Approximate values from a learned model for possibly hypothetical materials (not calculations):

HgBeTe2 [I-42d], Na on Be's site, in the growth that favours it most by ML-r²SCAN+rVV10 with HSE06 band edges (remark: further charges may be stable) => formation energy ΔE_f with the Fermi level at the center of the bandgap 0.63 eV